A fitted model's guesses (not simulated directly)

We ran ML-r²SCAN on Au8 In1 Sb2 in No. 2 and found that its solar absorptivity of the opaque material is 27 %.

We ran ML-r²SCAN on Ga2 Ir3 Zn1 in No. 123 and found that its solar absorptivity of the opaque material is 45 %.

When Ba2AuAl in P4/mmm is calculated with ML-r²SCAN, the solar absorptivity of the opaque material is 44 %.

When In4 Rh1 Zn2 in No. 12 is calculated with ML-r²SCAN, the solar absorptivity of the opaque material is 29 %.

When Be1 Cu2 Ge6 in No. 71 is calculated with ML-r²SCAN, the solar absorptivity of the opaque material is 34 %.

We ran ML-r²SCAN on Ga2 Ni1 Pt3 Y2 in No. 8 and found that its solar absorptivity of the opaque material is 40 %.

We ran ML-r²SCAN on Ga1 Hf1 Ir1 Ni1 in No. 119 and found that its solar absorptivity of the opaque material is 45 %.

We ran ML-r²SCAN on TiSr2Pt in P4mm and found that its solar absorptivity of the opaque material is 44 %.